Machine-learning estimates, not calculations

Compound & Functional & Remark & Result \\
\hline
I4/mmm TiH2(112) on P42/mnm MgF2(100) & estimated r2SCAN+rVV10 & this method failed a lab check: work of separation & interface separation energy 0.99 J/m² \\
tetragonal CuAu(001) on top of orthorhombic La$_3$TaO$_7$(100) & estimated r2SCAN+rVV10 & this method failed a lab check: work of separation & interface separation energy 1.24 J/m² \\
trigonal Tm$_2$O$_2$S(0001) on top of ε-GaSe(0001) & estimated r2SCAN+rVV10 & - & interface separation energy 0.46 J/m² \\
monoclinic CuAl(11$\bar{2}$) on top of trigonal CaCd$_2$Sb$_2$(01$\bar{1}$1) & estimated r2SCAN+rVV10 & this method failed a lab check: work of separation & interface separation energy 1.28 J/m² \\
P63/mmc Tb(10-10) on P63/mmc Pr(0001) & estimated r2SCAN+rVV10 & - & interface separation energy 2.24 J/m² \\
cubic ScNiSb(110) on top of monoclinic Cu$_2$SiSe$_3$(010) & estimated r2SCAN+rVV10 & - & interface separation energy 1.52 J/m² \\
Fm-3m VN(100) on P-3m1 MgAl2C2(0001) & estimated r2SCAN+rVV10 & this method failed a lab check: work of separation & interface separation energy 1.54 J/m² \\
Ir(001) coating on Nb$_2$O$_5$(110) & estimated r2SCAN+rVV10 & this method failed a lab check: a work of adhesion's change between two substrates & work of interfacial separation per unit area 1.39 J/m² \\